Machine-learning estimates, not calculations

[ML-r2SCAN] SiC in F-43m, Na migration by the vacancy mechanism, 3C, on C's site, paired with a vacancy of C, charge +1: diffusion barrier = 5.23 eV